Surrogate-model predictions

surrogate r2SCAN+rVV10 predicts that α-Cr2O3 (01-12) covered by orthorhombic Cu3Sn (100) (remark: this method failed a lab check: work of separation) has a separation work of 1.33 J/m^2.
surrogate r2SCAN+rVV10 gives monoclinic Ga2O3 (100) covered by pyrite-type PdSb2 (100) (remark: this method failed a lab check: work of separation) a separation work of 0.38 J/m^2.
surrogate r2SCAN+rVV10 predicts that rhombohedral NaScO2 (10-14) covered by hexagonal NaO (10-10) has a separation work of 1 J/m^2.
surrogate r2SCAN+rVV10 gives P6/mmm LaGa2(10-11) on P21/c As2Se3(010) (remark: this method failed a lab check: work of separation) a separation work of 1.03 J/m^2.
surrogate r2SCAN+rVV10 gives orthorhombic Sr2Si (010) covered by trigonal CaCd2Sb2 (0001) a separation work of 1.32 J/m^2.
surrogate r2SCAN+rVV10 predicts that hexagonal MgTe (10-10) covered by cubic LaSn3 (100) (remark: this method failed a lab check: work of separation) has a separation work of 0.72 J/m^2.
surrogate r2SCAN+rVV10 gives orthorhombic BaSiO3 (001) covered by β-ThCl4 (101) a separation work of 0.52 J/m^2.
surrogate r2SCAN+rVV10 gives Pm-3m HfRu(100) on Fm-3m CeO2(111) (remark: this method failed a lab check: work of separation) a separation work of 3.56 J/m^2.
surrogate r2SCAN+rVV10 gives cubic Li2Se (110) covered by tetragonal Sn (100) (remark: this method failed a lab check: work of separation) a separation work of 0.51 J/m^2.
surrogate r2SCAN+rVV10 predicts that rhombohedral ZnCO3 (10-14) covered by orthorhombic GeSe (100) has a separation work of 0.38 J/m^2.
surrogate r2SCAN+rVV10 gives rock-salt NaI (100) covered by MoSi2-type TaNi2 (110) (remark: this method failed a lab check: work of separation) a separation work of 0.57 J/m^2.
surrogate r2SCAN+rVV10 gives orthorhombic InS (100) covered by cubic CsCl (110) a separation work of 0.24 J/m^2.
surrogate r2SCAN+rVV10 predicts that cubic Ba2MgWO6 (110) covered by orthorhombic Ag2SO4 (011) has a separation work of 0.87 J/m^2.
surrogate r2SCAN+rVV10 gives I4/mmm NbGa3(001) on Fm-3m ZrO2(110) (remark: this method failed a lab check: work of separation) a separation work of 1.46 J/m^2.
surrogate r2SCAN+rVV10 gives rhombohedral RbDyO2 (10-14) covered by rock-salt TmN (100) a separation work of 1.05 J/m^2.
surrogate r2SCAN+rVV10 gives CuPd (110) deposited on Sr-ended SrSnO3 (010) (remark: this method failed a lab check: a work of adhesion's change between two substrates) an ideal work of separation (W_sep) of 1 J/m^2.
surrogate r2SCAN+rVV10 gives cubic Cs2PtCl6 (111) covered by tetragonal TaAs (101) (remark: this method failed a lab check: work of separation) a separation work of 0.43 J/m^2.
surrogate r2SCAN+rVV10 gives P212121 KAs(001) on P-3m1 La2O3(0001) a separation work of 0.36 J/m^2.
surrogate r2SCAN+rVV10 gives cubic MgTe2 (100) covered by rhombohedral AgScO2 (01-12) a separation work of 0.58 J/m^2.
surrogate r2SCAN+rVV10 predicts that tetragonal CoGa3 (001) covered by bcc V (100) has a separation work of 4.12 J/m^2.
surrogate r2SCAN+rVV10 predicts that Li (110) deposited on Nb2C (01−12) (remark: this method has passed no lab check, and failed one on pairs that react) has an ideal work of separation (W_sep) of 1.96 J/m^2.
surrogate r2SCAN+rVV10 gives Be(0001) on VSi-ended V3Si(001) (A15 structure) (remark: this method has passed no lab check, and failed one on pairs that react) an ideal work of separation (W_sep) of 3.46 J/m^2.
surrogate r2SCAN+rVV10 predicts that B2 TiTc (111) covered by cubic HfB12 (111) has a separation work of 5.8 J/m^2.
surrogate r2SCAN+rVV10 predicts that cubic MgPd (111) covered by rhombohedral PdCoO2 (0001) has a separation work of 3.74 J/m^2.
surrogate r2SCAN+rVV10 gives tetragonal ZrAl3 (001) covered by tetragonal WB (112) a separation work of 3.63 J/m^2.
surrogate r2SCAN+rVV10 predicts that orthorhombic Ca2SiO4 (100) covered by cubic Fe (110) (remark: this method failed a lab check: work of separation) has a separation work of 0.68 J/m^2.
surrogate r2SCAN+rVV10 predicts that β′-NbRu (101) covered by B2 TiTc (111) has a separation work of 4.68 J/m^2.
surrogate r2SCAN+rVV10 predicts that Fe (110) deposited on SrF2 (110) (remark: this method failed a lab check: a work of adhesion's change between two substrates) has an ideal work of separation (W_sep) of 0.63 J/m^2.
surrogate r2SCAN+rVV10 gives monoclinic Ta2Te3 (20-1) covered by bcc Ta (110) a separation work of 1.47 J/m^2.
surrogate r2SCAN+rVV10 predicts that I4/mmm Na2HgO2(001) on Aea2 Si2CN4(100) has a separation work of 1.15 J/m^2.
surrogate r2SCAN+rVV10 predicts that Sr (111) deposited on TaN-ended Ta2N (11−21) (remark: this method has passed no lab check, and failed one on pairs that react) has an ideal work of separation (W_sep) of 1.75 J/m^2.
surrogate r2SCAN+rVV10 predicts that I4/mcm Zr2Si(211) on Pm-3n V3Sb(110) has a separation work of 4.17 J/m^2.